Estimates, from a fitted model

For each compound: ML-estimated dielectric constant; ML-estimated ΔH_f [eV/at.]
Ag₀.₀₉Mo₀.₉₁O₂ 20 -1.9
Sr₂SmNbO₆ 30 -3.4
SmAlWO6 21 -3.1
Sr₂YVO₆ 18 -3.3
Ca₃WS₆ 12 -1.6
NdTiNbO₆ 35 -3.3
Cd₂NiWO₆ 21 -1.7
TmBiO₃ 33 -2.6
CsEuNb₂O₇ 36 -3.0
LaBr₃O₉ 9 -0.71
SnGeTeO₆ 16 -1.6
P312 PbSiWO₆ 31 -2.3
MgBi₂IrO₆ 27 -1.5
H₄Zr 19 -0.33
CdP2Se6 11 -0.27
P1 Eu2Si2O7 10 -3.4
Ba2Zn2Sb2O 21 -1.3
Pnma SmYO3 22 -3.9
BiTaSe₄ 44 -0.56
NaLiGe₂H₄O₇ 6.3 -1.7
Ba3Ta2MnS9 28 -1.7
Ca2BaSi2O7 11 -3.4
TiS₀.₆O₁.₄ 30 -2.7